Surrogate-model predictions for known or invented materials (not first-principles results).

NOPF6 (space group P21, monoclinic) | ML-r2SCAN+rVV10 | bulk modulus B0: 20.8 GPa
TiBi2O5 (space group Cmc21, orthorhombic) | ML-r²SCAN | r2SCAN-calculated ε_inf: 5.02
a-Zr0.77Y0.16La0.07Ox | ML-r²SCAN (remark: a learned potential made the glass) | DC dielectric constant: 23.3
Fm-3m AgCl(100) on Pm-3m BaSnO3(100), fit 2 | ML-r2SCAN+rVV10 with HSE06 band edges | barrier height for holes going from AgCl to BaSnO3: 1.21 eV